Surrogate-model predictions for possibly hypothetical materials:

Crystal & Space group & Theory & Remark & Highest zone-center phonon [cm-1] \\
\hline
MgAl$_{2}$SiSb$_{4}$ & Pc, no. 7 & ML-r2SCANh & without LO-TO splitting & 360 \\
Gd2Sc11WN15 & P1 & ML-DFT (r2SCAN) & without LO-TO splitting & 729 \\
Au$_{3}$Cu$_{3}$P$_{2}$S$_{8}$ & P1, no. 1 & ML-r2SCANh & without LO-TO splitting & 551 \\
magnesium indium tin selenide MgIn$_{4}$SnSe$_{8}$ & R3m, no. 160 & ML-DFT (r2SCAN) & without LO-TO splitting & 257 \\
NaAl$_{4}$O$_{5}$(OH)$_{3}$ & Pm, no. 6 & ML-DFT (r2SCAN) & without LO-TO splitting & 3127 \\
Li3MgSiN3 & I4/m & ML-DFT (r2SCAN) & without LO-TO splitting & 927 \\
Cs$_{11}$Gd$_{3}$Ga$_{4}$Ge$_{3}$Se$_{22}$ & P2$_{1}$/c, no. 14 & ML-r2SCAN+rVV10 & without LO-TO splitting & 303 \\
cadmium yttrium aluminum telluride CdYAlTe$_{4}$ & P4/nbm, no. 125 & ML-r2SCAN+rVV10 & without LO-TO splitting & 338 \\
ZnGe(AsO$_{4}$)$_{2}$ & I$\bar{4}$2d, no. 122 & ML-DFT (r2SCAN) & without LO-TO splitting & 960 \\
manganese vanadium oxide MnV$_{4}$O$_{5}$ & P6$_{3}$/mmc, no. 194 & ML-r2SCAN+U & without LO-TO splitting & 580 \\
Y$_{2}$Sc$_{6}$SbTeSe$_{5}$ & Cm, no. 8 & ML-DFT (r2SCAN) & without LO-TO splitting & 256 \\
Pb2CrS2(BS3) & Pbam & ML-r2SCAN+U & without LO-TO splitting & 874 \\